According to ML-r2SCAN and r2SCAN+rVV10, trigonal Cs1 Cu2 Lu3 Te6 (P-3m1) has a total (electronic + ionic) dielectric constant of 14.4.
At the ML-r2SCAN+rVV10 with HSE06 band edges level, monoclinic SrGa4O7(100)/orthorhombic CsO(011) shows a valence band lineup (SrGa4O7 measured from CsO) of -2.81 eV.
According to ML-r²SCAN, the (112) face of tetragonal Ag2 Au5 Pt1 (P4/mmm) has a work function Φ of 5.00 eV.
According to ML-r²SCAN, trigonal Li2 N2 Np1 (P-3m1) has a mh* of 4.9 mₑ.
According to ML-r²SCAN, a dilute Cr solute in hexagonal Mg (magnesium) (P63/mmc) has a solution energy E_sol (elemental solute reference) of 0.79 eV.
At the ML-r²SCAN level, the Mo3Ti/a-HfO2 interface (remark: a learned potential made the glass; this method failed a lab check) shows an effective gate work function φm,eff of 3.78 eV.
According to ML-r2SCAN+rVV10, the (001) surface of CdSiGa2 (I-42d) has an E_surf of 0.86 J m⁻².
According to ML-HSE06, the (101) face of tetragonal Ca1 F4 Sr1 (I41/a) (from the bulk band edges) has an ionization potential (IP) of 8.93 eV.
According to ML-r²SCAN, a neutral missing N atom (V_N) in trigonal Fe1 Ga1 Mn2 N2 Ta8 (P-3m1) (nitrogen-rich environment) has an E_f of 3.38 eV.
According to ML-r2SCAN with HSE06 band edges, C49-TiSi2 on β-Ga2O3(010) (remark: this method failed a lab check) has an n-type barrier height of 0.17 eV.
According to ML-HSE06, monoclinic Ba1 Ga1 N3 Th1 (C2/c) has an estimated band-gap energy of 2.86 eV.
According to ML-r²SCAN, SrSi6Al12 (R-3m) has a plasma frequency of 3.65 eV.
According to ML-r2SCAN+rVV10 with HSE06 band edges, the Os(0001)/LiF(001) interface has an n-type barrier height of 6.63 eV.
At the ML-r²SCAN level, Ba in Au at 400 K shows a grain boundary segregation free energy of -1.71 eV.
At the ML-r²SCAN level, a neutral missing Se atom (Va_Se) in monoclinic Se24 V9 W5 (C2) (selenium-rich environment) shows an E_f of 2.84 eV.
At the ML-r2SCAN+rVV10 level, Mg6Zn3Si3N10 (P2) shows a heat of formation of -1.02 eV/atom.